Learned estimates of DFT results (not first-principles results).

With ML-r²SCAN, we obtain for Cr$_3$ScS$_6$ (P$\bar{3}$1c) a shear modulus of elasticity of 48 GPa.
Calculations on Ca3Y9Te16Pb4 (I4mm) with ML-r²SCAN+rVV10 yield a shear modulus of elasticity of 27 GPa.
Calculations on Ga$_4$LuLa$_3$N$_4$ (C2/m) with ML-r²SCAN+rVV10 yield a shear modulus of elasticity of 60 GPa.
With ML-r²SCAN, we obtain for Ag$_3$OF (R3) a shear modulus of elasticity of 11 GPa.